Machine-learning estimates for possibly hypothetical materials (not first-principles results).

| compound | space group | case | method | lattice thermal conductivity [W/(m K)] |
|---|---|---|---|---|
| Ti(PO₄)H | C2/c, #15 | 300 K | ML-r2SCAN meta-GGA | 7.6 |